Formula; Symmetry; Theory; Result
Li4Y8ScCr3In16; P4/mmm; ML-DFT (r2SCAN); ωp 3.02 eV
Sc3Ru2Ga; P4/mmm; ML-DFT (r2SCAN); ωp 5.11 eV
SCu2PtAu; I4mm; ML-DFT (r2SCAN); ωp 4.53 eV
Ba5SrCaPd6Pt10; C2/m; ML-DFT (r2SCAN); ωp 2.29 eV
Al2Cu6Ag9Pd3; P21/m; ML-DFT (r2SCAN); ωp 5.92 eV
TiMoC2; P63/mmc; ML-r2SCAN, from the Fermi surface; average plasma frequency 1.78 eV
CaIr2Al2; P4/nmm; ML-DFT (r2SCAN); ωp 3.87 eV
ScRuSb2; P4/nmm; ML-DFT (r2SCAN); ωp 4.59 eV
La4Lu6Pt8RhS3; P2/c; ML-r2SCAN+rVV10; ωp 2.49 eV
Ba4Zn2Pt7Au3; Cmmm; ML-DFT (r2SCAN); ωp 2.93 eV
La4IrAgTe2; P2/m; ML-r2SCAN+rVV10; ωp 2.37 eV
Ti14Cr7Ge3; P4mm; ML-DFT (r2SCAN); ωp 1.98 eV
TaMgS; P-3m1; ML-r2SCAN+rVV10; ωp 2.93 eV
Ca2Pd4Ge3; Cmce; ML-DFT (r2SCAN); ωp 3.83 eV
FeTaSe4; Pmn21; ML-r2SCAN+rVV10; ωp 1.33 eV
manganese ditelluride; Cmcm; ML-r2SCAN+rVV10; ωp 3.47 eV